Estimates, from a fitted model

Columns: ML-estimated enthalpy of formation [eV/atom]; ML-estimated volume modulus [GPa]; ML-estimated volume per atom [Å³]
CaNi: -0.10, 49.3, 22
SrHN: -0.76, 51, 14.5
Yb14Si19: -0.67, 85, 20
K2BeH4: -0.35, 17.7, 15.7
monoclinic Ga4GeS7 (Pc): -0.84, 39.5, 22
dimanganese nitride: -0.38, 144, 10.3
orthorhombic Ho5Sb3 (Pnma): -1.09, 69, 27
La3Mg10Ga10: -0.36, 57, 22
Ag3Ge: 0.03, 98, 16.9
Al4Sb: -0.02, 61, 22
zirconium tetrabromide: -1.58, 10.6, 33
LaMn2SbO6: -2.44, 140, 12.5
Rb3Cu2SbCl10: -1.43, 16.6, 28
Li7S2: -1.03, 30.5, 15.5
Tm2TiGe2S9: -1.31, 52, 21
Tl3NaSe2: -0.55, 21.3, 29
ZrPd2: -0.77, 151, 16.8
SrO0.7S0.3: -2.87, 74, 20
BiSF: -1.30, 47.4, 20
Na3Gd3Mn2O10: -2.76, 107, 12.6
Gd2ScTaO7: -3.69, 157, 12.9
KInBi2O5: -1.52, 57, 16.5
Ca2NbN3: -1.35, 98, 15.2
BaTmCrF8: -3.81, 56, 13.7